Machine-learning estimates, not calculations

We ran ML-estimated r²SCAN+rVV10 on the CuAu(101)/BaO2(001) interface (remark: this method failed a lab check: work of separation) and found that its interface separation energy is 0.8 J m-2.
We ran ML-estimated r²SCAN+rVV10 on Cmcm TaB(111) on R-3m Bi(0001) and found that its interface separation energy is 1.4 J m-2.
When the Mo3Si(111)/Th(111) interface is calculated with ML-estimated r²SCAN+rVV10, the interface separation energy is 3.8 J m-2.
We ran ML-estimated r²SCAN+rVV10 on the Hf5Ge3(10-10)/LaGaO3(001) interface (remark: this method failed a lab check: work of separation) and found that its interface separation energy is 3.2 J m-2.
We ran ML-estimated r²SCAN+rVV10 on Sr(001) on TiSi2(010) (C49 structure) (remark: this method has passed no lab check, and failed one on pairs that react) and found that its work of interfacial separation per unit area is 1.7 J m-2.
When the Ti3AlC2(0001)/La2O2Te(103) interface is calculated with ML-estimated r²SCAN+rVV10 (remark: this method failed a lab check: work of separation), the interface separation energy is 2 J m-2.
We ran ML-estimated r²SCAN+rVV10 on P63/mmc Cr2AlC(10-10) on Pm-3m TiRu(110) and found that its interface separation energy is 2.9 J m-2.
When the YSb(100)/PtSi(100) interface is calculated with ML-estimated r²SCAN+rVV10, the interface separation energy is 1.6 J m-2.
When the rhombohedral LaAlO3(11-20)/BiAlO3(11-20) interface is calculated with ML-estimated r²SCAN+rVV10, the interface separation energy is 3.7 J m-2.
We ran ML-estimated r²SCAN+rVV10 on Fm-3m Ag(110) on Fm-3m KF(100) (remark: this method failed a lab check: work of separation) and found that its interface separation energy is 0.3 J m-2.
We ran ML-estimated r²SCAN+rVV10 on the PtSn(10-10)/Zr2InN(0001) interface and found that its interface separation energy is 3.3 J m-2.
When the Rb2ZnCl4(011)/MgTe(10-10) interface is calculated with ML-estimated r²SCAN+rVV10, the interface separation energy is 0.3 J m-2.